- ZrBi/c-BN(110) stack: ML-r2SCAN with HSE06 band edges (remark: this method failed a lab check) electron injection barrier 2.8 eV
- MoAl5 on F-terminated diamond(001): ML-r2SCAN with HSE06 band edges (remark: this method failed a lab check) electron injection barrier 1.2 eV
- NbIr3/diamond(111) stack: ML-r2SCAN with HSE06 band edges (remark: this method failed a lab check) electron injection barrier 4.3 eV
- YZn/CdZnTe2(001) stack: ML-r2SCAN with HSE06 band edges (remark: this method failed a lab check) electron injection barrier 0.4 eV
- VRh3/3C-SiC(100) stack: ML-r2SCAN with HSE06 band edges (remark: this method failed a lab check) electron injection barrier 0.8 eV
- NbCr2 on In2AsP(110): ML-r2SCAN with HSE06 band edges (remark: this method failed a lab check) electron injection barrier -0.1 eV
- ScNi2/InAlP2(110) stack: ML-r2SCAN with HSE06 band edges (remark: this method failed a lab check) electron injection barrier 0.9 eV
- Mo3Si/6H-SiC(0001) stack: ML-r2SCAN with HSE06 band edges (remark: this method failed a lab check) electron injection barrier 0.9 eV
- ZrOs/6H-SiC(0001) stack: ML-r2SCAN with HSE06 band edges (remark: this method failed a lab check) electron injection barrier 1.1 eV
- ZrN on AlAs(001): ML-r2SCAN with HSE06 band edges (remark: this method failed a lab check) electron injection barrier 0.9 eV
- Pt3In on GaN(0001): ML-r2SCAN with HSE06 band edges (remark: this method failed a lab check) electron injection barrier 1.5 eV
- CuS2/O-terminated diamond(110) stack: ML-r2SCAN with HSE06 band edges (remark: this method failed a lab check) electron injection barrier 2.3 eV
- PdCu3/N-terminated diamond(100) stack: ML-r2SCAN with HSE06 band edges (remark: this method failed a lab check) electron injection barrier 3.3 eV
- LaPd3/α-Ga2O3(0001) stack: ML-r2SCAN with HSE06 band edges (remark: this method failed a lab check) electron injection barrier 0.6 eV
- NbNi3 on AlN(000-1): ML-r2SCAN with HSE06 band edges (remark: this method failed a lab check) electron injection barrier 2.6 eV
- CaBi2 on GaN(10-10): ML-r2SCAN with HSE06 band edges (remark: this method failed a lab check) electron injection barrier 0.8 eV
- C49-TiSi2/O-terminated diamond(110) stack: ML-r2SCAN with HSE06 band edges (remark: this method failed a lab check) electron injection barrier 3.2 eV
- VPt3 on InGaP2(001): ML-r2SCAN with HSE06 band edges (remark: this method failed a lab check) electron injection barrier 0.9 eV
- W/O-terminated diamond(111) stack: ML-r2SCAN with HSE06 band edges (remark: this method failed a lab check) electron injection barrier 3.2 eV
- VPt3 on ZnS(001): ML-r2SCAN with HSE06 band edges (remark: this method failed a lab check) electron injection barrier 1.4 eV
- ZrRu/GaN(0001) stack: ML-r2SCAN with HSE06 band edges (remark: this method failed a lab check) electron injection barrier 0.7 eV
- HfRh/N-terminated diamond(100) stack: ML-r2SCAN with HSE06 band edges (remark: this method failed a lab check) electron injection barrier 3.5 eV
- TiCu2Al/InP(100) stack: ML-r2SCAN with HSE06 band edges (remark: this method failed a lab check) electron injection barrier 0.2 eV
- Nb3Se4/Si(110) stack, with Te segregation: ML-r2SCAN with HSE06 band edges (remark: this method failed a lab check) electron injection barrier 0.2 eV
- TiCr2/GaN(10-10) stack: ML-r2SCAN with HSE06 band edges (remark: this method failed a lab check) electron injection barrier 0.7 eV
- NbH2 on InAlAs2(110): ML-r2SCAN with HSE06 band edges (remark: this method failed a lab check) electron injection barrier 0.4 eV
- MgAu on 3C-SiC(001): ML-r2SCAN with HSE06 band edges (remark: this method failed a lab check) electron injection barrier 0.5 eV
- CaSi2/Ga2AsP(110) stack: ML-r2SCAN with HSE06 band edges (remark: this method failed a lab check) electron injection barrier 1.0 eV
- HfSn/3C-SiC(100) stack: ML-r2SCAN with HSE06 band edges (remark: this method failed a lab check) electron injection barrier 0.3 eV
- AuAl2/Ge(100) stack: ML-r2SCAN with HSE06 band edges (remark: this method failed a lab check) electron injection barrier 0.7 eV
- VZn3 on InAlAs2(001): ML-r2SCAN with HSE06 band edges (remark: this method failed a lab check) electron injection barrier 0.6 eV
- Sc5Sn3 on In2AsP(110): ML-r2SCAN with HSE06 band edges (remark: this method failed a lab check) electron injection barrier -0.2 eV